Machine-learning estimates, not calculations

{"compound": "C2/m NbSb2(10-1) on P-6m2 GaSe(0001)", "method": "ML-predicted r²SCAN+rVV10", "remark": "this method failed a lab check: work of separation", "work of separation (WoS) [J m-2]": 0.26}
{"compound": "L-Mg2NF(100)/orthorhombic GeF2(100) interface", "method": "ML-predicted r²SCAN+rVV10", "work of separation (WoS) [J m-2]": 1.25}
{"compound": "Fm-3m Rh(110) on P6/mmm BaAg5(11-21)", "method": "ML-predicted r²SCAN+rVV10", "work of separation (WoS) [J m-2]": 2.89}
{"compound": "cubic PtSn2(110)/α-V3S(110) interface", "method": "ML-predicted r²SCAN+rVV10", "work of separation (WoS) [J m-2]": 2.06}
{"compound": "B-ended Mo2B(001)–Y(0001) interface", "method": "ML-predicted r²SCAN+rVV10", "remark": "this method has passed no lab check, and failed one on pairs that react", "interfacial cleavage energy [J m-2]": 3.55}
{"compound": "I4/mmm In(001) on Fm-3m GeTe(110)", "method": "ML-predicted r²SCAN+rVV10", "remark": "this method failed a lab check: work of separation", "work of separation (WoS) [J m-2]": 0.66}
{"compound": "hexagonal Co(10-10)/rhombohedral CdCl2(0001) interface", "method": "ML-predicted r²SCAN+rVV10", "remark": "this method failed a lab check: work of separation", "work of separation (WoS) [J m-2]": 0.51}
{"compound": "Pnma YCrO3(001) on F-43m AlSb(110)", "method": "ML-predicted r²SCAN+rVV10", "work of separation (WoS) [J m-2]": 1.26}
{"compound": "M-LiTa3O8(110)/rhombohedral GeTe(11-20) interface", "method": "ML-predicted r²SCAN+rVV10", "work of separation (WoS) [J m-2]": 0.43}
{"compound": "Pb(001) on TiO2(001) (anatase structure)", "method": "ML-predicted r²SCAN+rVV10", "remark": "this method failed a lab check: a work of adhesion's change between two substrates", "interfacial cleavage energy [J m-2]": 0.51}
{"compound": "fluorite-type PtIn2(110)/orthorhombic Nb3B4(001) interface", "method": "ML-predicted r²SCAN+rVV10", "work of separation (WoS) [J m-2]": 3.01}
{"compound": "hexagonal WC(10-10)/bcc Ta(110) interface", "method": "ML-predicted r²SCAN+rVV10", "work of separation (WoS) [J m-2]": 6.13}